Chevrel phase HoMo6Se8(01-12) surface by ML-r2SCAN+rVV10 => γ_surf 0.70 J m-2
La2Mg3Co2Al [Cm], (21-1) surface by ML-r2SCAN => γ_surf 0.95 J m-2